Surrogate-model predictions

estimated HSE06 run on bixbyite In2O3 (Ia-3), Al occupying one In site and Cd on the In sublattice on neighbouring sites finished: binding energy (positive if they attract) (Al_In(0) + Cd_In(-1) → Al_In–Cd_In(-1)) = 0.06 eV
ML-estimated HSE06 run on polar orthorhombic HfO2, substitutional B on the Hf sublattice next to substitutional Sr on the Hf sublattice finished: charge-conserving binding energy for B_Hf(-1) + Sr_Hf(0) → B_Hf–Sr_Hf(-1) = 2.02 eV
surrogate HSE06 run on MgO (Fm-3m), complex of a C_Mg substitution and an extra, interstitial hydrogen atom finished: neutral-state association energy = 4.23 eV
ML-HSE06 run on zincite (ZnO), complex of the In-on-Zn substitution and Cl occupying one O site at nearest-neighbour separation finished: binding energy (positive if they attract) (Fermi level at the valence band's top) = -0.79 eV